ML estimates (not simulated directly)

Task: estimate the ML-r²SCAN result for the (120) surface of HfZr2Ge [P42/n].
Answer: surface energy 1.90 J/m²

Task: estimate the ML-r²SCAN result for a (1 0 0)-oriented surface of AlIn4Pt [P4/mmm].
Answer: surface energy 0.82 J/m²

Task: estimate the ML-r2SCAN+rVV10 result for a (0 1 1)-oriented surface of TaTe3 [P1].
Answer: surface energy 0.26 J/m²

Task: estimate the ML-r²SCAN result for a (1 0 2)-oriented surface of CuGe2Zr [P4/nmm].
Answer: surface energy 1.54 J/m²

Task: estimate the ML-r²SCAN result for a (10-14)-oriented surface of BaBrPSr [R3m].
Answer: surface energy 0.40 J/m²

Task: estimate the ML-r²SCAN result for a (5 1 2)-oriented surface of weberite-type Ho3O7Ta.
Answer: surface energy 1.13 J/m²

Q: What does ML-r²SCAN give for a (1 0 -1)-oriented surface of Ba2FeN2 [C2/m]?
A: The surface energy is 0.52 J/m².

Q: What does ML-r²SCAN give for a (1 1 2)-oriented surface of Ca3LaNi4Yb2 [P4/mmm]?
A: The surface energy is 0.77 J/m².

Task: estimate the ML-r²SCAN result for the (100) surface of CaYAgS3 [C2/m].
Answer: surface energy 0.47 J/m²

Task: estimate the ML-PBEsol result for a (0 0 1)-oriented surface of BTi2 [I4/mcm].
Answer: surface energy 2.59 J/m²

Task: estimate the ML-r²SCAN result for a (0 0 1)-oriented surface of Au6BaIr [Immm].
Answer: surface energy 0.85 J/m²

Task: estimate the ML-r²SCAN result for the (110) surface of Th2FeRuC2H2 [Pmmm].
Answer: surface energy 1.45 J/m²